Surrogate-model predictions

ML-HSE06 gives N on O's site next to Ni on Al's site in α-Al2O3 a E_B (neutral) of 1.04 eV.